Surrogate-model predictions

* cubic SrCl2(111)/cubic CdS(110) interface: estimated r2SCAN+rVV10 separation work 0.4 J/m²
* Cmce P(010) on F-43m InSb(100): estimated r2SCAN+rVV10 separation work 0.4 J/m²
* Fm-3m Cu(110) on Cmcm CaAg(001): estimated r2SCAN+rVV10 separation work 2.3 J/m²
* hexagonal Tb(0001)/hexagonal Nb5N6(0001) interface: estimated r2SCAN+rVV10 separation work 3.6 J/m²
* L10 NbIr(110)/γ′-Cu3Al(100) interface: estimated r2SCAN+rVV10 separation work 3.9 J/m²
* monoclinic CuAl(001)/B2 VTc(100) interface: estimated r2SCAN+rVV10 separation work 4 J/m²
* P42/nmc HfO2(001) on Ia-3 In2O3(100): estimated r2SCAN+rVV10 separation work 1.9 J/m²
* cubic InAs(110)/tetragonal ZrO2(001) interface: estimated r2SCAN+rVV10 separation work 0.5 J/m²
* phase III KNO3(11-20)/rhombohedral RbSmO2(10-14) interface: estimated r2SCAN+rVV10 separation work 0.6 J/m²
* α-Ta(110)/cubic V3Si(100) interface: estimated r2SCAN+rVV10 separation work 4.6 J/m²
* Pm-3m NbIr3(111) on F-43m InSb(111)A: estimated r2SCAN+rVV10 (remark: this method failed a lab check: work of separation) separation work 2.4 J/m²
* rhombohedral Ni3Se2(10-11)/cubic Pd3Sn(110) interface: estimated r2SCAN+rVV10 separation work 2 J/m²
* film of Sn(100) on Y2Si2O7(111) (thortveitite type): estimated r2SCAN+rVV10 (remark: this method failed a lab check: a work of adhesion's change between two substrates) ideal work of separation (W_sep) 0.5 J/m²
* Im-3m V(100) on R-3m Ge4As2Te7(0001): estimated r2SCAN+rVV10 (remark: this method failed a lab check: work of separation) separation work 2.5 J/m²
* hexagonal SrAg5(0001)/λ-LaBO3(011) interface: estimated r2SCAN+rVV10 (remark: this method failed a lab check: work of separation) separation work 1.1 J/m²
* D88 Ti5Si3(0001)/cubic YH2(111) interface: estimated r2SCAN+rVV10 separation work 2 J/m²
* cubic VH2(110)/hexagonal Al5C3N(0001) interface: estimated r2SCAN+rVV10 (remark: this method failed a lab check: work of separation) separation work 2 J/m²
* cubic NbO(110)/cubic Fe3O4(110) interface: estimated r2SCAN+rVV10 separation work 4.2 J/m²
* P21/c MoO2(10-1) on P3121 Se(10-10): estimated r2SCAN+rVV10 (remark: this method failed a lab check: work of separation) separation work 0.3 J/m²
* C15 LuIr2(110)/orthorhombic NbB(001) interface: estimated r2SCAN+rVV10 separation work 4.7 J/m²
* hexagonal Ru(0001)/A15 Nb3Au(111) interface: estimated r2SCAN+rVV10 separation work 5.3 J/m²
* α-Ta(110)/tetragonal Nb4O5(100) interface: estimated r2SCAN+rVV10 separation work 4.5 J/m²
* orthorhombic Pt2Ge3(100)/monoclinic MgV2O6(001) interface: estimated r2SCAN+rVV10 (remark: this method failed a lab check: work of separation) separation work 0.7 J/m²
* orthorhombic CaH2(011)/wurtz-stannite Cu2MgSiS4(010) interface: estimated r2SCAN+rVV10 separation work 0.9 J/m²